formula, theory, remark, interfacial cleavage energy [J m⁻²]
Pb(111) on TiO2-ended BaTiO3(001) (cubic perovskite structure), ML-r²SCAN+rVV10, this method failed a lab check, 0.63
Ru (0001) coating on YSi (111) (CrB structure), ML-r²SCAN+rVV10, this method failed a lab check, 3.61